Task: estimate the ML-r²SCAN+D3 result for amorphous Ga38Si14Te43Se5 (remark: a learned potential made the glass).
Answer: formation energy -0.26 eV/atom

Task: estimate the ML-r²SCAN+rVV10 result for body-centered cubic W (110) on a hexagonal CdS (11-20) substrate (remark: this method failed a lab check).
Answer: work of separation 2.14 J/m²

Q: What does ML-r²SCAN+rVV10 give for bilayer CoMnSe3 (remark: this method failed a lab check)?
A: The work of separation is 0.433 J/m².

Task: estimate the ML-r²SCAN result for orthorhombic Fe4 In5 Ir2 Mg4 Mn10 (Cmmm, no. 65).
Answer: formation energy -0.07 eV/atom